* strontium hafnate/K0.5Ag0.5Ta0.5Nb0.5O3 heterojunction grown on KTaO3(001): an ML model of a dielectric-dependent hybrid + spin-orbit coupling (remark: this method failed a lab check) conduction band offset ΔEc (positive if lower in SrHfO3) -2.63 eV
* In0.5Ga0.5As0.25P0.75/In0.375Al0.3125Ga0.3125As heterojunction grown on GaAs(001): ML-HSE06 + spin-orbit coupling (remark: this method failed a lab check) conduction band offset ΔEc (positive if lower in In0.5Ga0.5As0.25P0.75) -0.05 eV
* (0001)-oriented MnNi2Fe3 surface (P-3m1, trigonal): ML-r2SCAN surface energy 2.25 J m-2
* aluminum(001) in contact with lithium oxide (110) (antifluorite type): ML-r2SCAN+rVV10 with HSE06 band edges Ec − EF at the interface 2.62 eV
* AgGaTeSe (Cc): ML-r2SCANh high-frequency dielectric constant ε∞ 8.1
* ordered PbZr0.2Ti0.8O3 (Cmm2, orthorhombic), Al substitutional on Pb, in the growth that favours it most: ML-r2SCAN with HSE06 band edges (remark: further charges may be stable) formation energy for EF in the middle of the band gap 1.18 eV
* Ba21MgSn6O34 (P-1): ML-HSE06 estimated band gap 4.13 eV
* calcium zirconate (100)/neodymium aluminate (11-20) heterointerface: ML-r2SCAN+rVV10 with HSE06 band edges (remark: 4f levels left out) valence band offset ΔEv (positive if lower in NdAlO3) -0.37 eV
* ScCsSe2 (P3m1, trigonal), Sb substitutional on Se, in the growth that favours it most: ML-r2SCAN+rVV10 with HSE06 band edges (remark: further charges may be stable) formation energy for EF in the middle of the band gap 1.10 eV
* amorphous Hf44Mo31B25 oxide: ML-r2SCAN+rVV10 (remark: a learned potential made the glass) ΔE_form -2.95 eV atom⁻¹
* film of VPt2 on germanium(110): ML-r2SCAN specific interfacial energy 0.42 J m-2
* In0.0625Ga0.9375P/Al0.375Ga0.625As0.9375Sb0.0625 heterojunction grown on ZnSe0.9375Te0.0625(110): ML-HSE06 + spin-orbit coupling (remark: this method failed a lab check) conduction band offset ΔEc (positive if lower in In0.0625Ga0.9375P) 0.18 eV